Machine-learning estimates, not calculations

At the ML-HSE06 level, the (Nᵢ + Liᵢ) complex in tetragonal rutile tin dioxide shows an E_bind for (Liᵢ-Nᵢ)•••• from Liᵢ• + Nᵢ••• (positive if bound) of -0.72 eV.